According to ML-DFT-HSE06, YBi2O4Cl (P4/mmm) has an ε_inf of 4.8. At the ML-DFT-r2SCAN level, RuTl in contact with a-HfO2 (remark: a learned potential made the glass; this method failed a lab check) shows an effective work function of 4.0 eV.